| formula | space group | method | adsorption energy of atomic nitrogen at the GGA-RPBE level [eV] |
|---|---|---|---|
| (103) YCu2Al5 surface | Immm | ML-RPBE | -0.94 |